Properties predicted by machine learning (not calculations):

1. bixbyite-structured In2O3(110)/CuZn(110) interface: ML-r2SCAN+rVV10 with HSE06 band edges Schottky barrier height for electrons -0.07 eV
2. ZrO2-terminated BaZrO3(001)/Ta(110) interface: ML-r2SCAN+rVV10 with HSE06 band edges Schottky barrier height for electrons 0.88 eV
3. BaF2(110)/Cu(001) interface: ML-r2SCAN+rVV10 with HSE06 band edges Schottky barrier height for electrons 3.67 eV
4. LaGaO3(120)/Cd(0001) interface: ML-r2SCAN+rVV10 with HSE06 band edges Schottky barrier height for electrons 2.04 eV
5. Na2O(111)/Nb(110) interface: ML-r2SCAN+rVV10 with HSE06 band edges Schottky barrier height for electrons 2.31 eV
6. Ag(111) on Sr-ended SrSnO3(010) (orthorhombic perovskite structure): ML-r2SCAN+rVV10 with HSE06 band edges Schottky barrier height for electrons 1.04 eV
7. Mg(0001) on ScN(001) (rock salt structure): ML-r2SCAN+rVV10 with HSE06 band edges Schottky barrier height for electrons -0.39 eV
8. Sr-terminated SrHfO3(101)/Sb(0001) interface: ML-r2SCAN+rVV10 with HSE06 band edges Schottky barrier height for electrons 3.75 eV
9. LiNbO3(11−20)/Bi(0001) interface: ML-r2SCAN+rVV10 with HSE06 band edges Schottky barrier height for electrons 0.95 eV
10. Fe(110) on Al2SiO5(001) (andalusite structure): ML-r2SCAN+rVV10 with HSE06 band edges Schottky barrier height for electrons 3.39 eV
11. polar orthorhombic hafnia-structured ZrO2(110)/Sn(100) interface: ML-r2SCAN+rVV10 with HSE06 band edges Schottky barrier height for electrons 1.86 eV
12. Mg-terminated KMgF3(001)/Au(111) interface: ML-r2SCAN+rVV10 with HSE06 band edges Schottky barrier height for electrons 5.48 eV